Values estimated by a neural network for materials that may not exist.

We ran ML-HSE06 hybrid DFT on Cu3CaS3 [P63/m] and found that its predicted band gap is 0.00 eV.

We ran ML-r2SCAN meta-GGA on Nb2AlNa3O6 [R-3m] and found that its predicted band gap is 1.81 eV.

We ran ML-r2SCAN+U on V4MgO8 [C2] and found that its hole mass is 4.9 m_e.

We ran ML-HSE06 hybrid DFT on GaK2F5 [P-1] and found that its predicted band gap is 8.28 eV.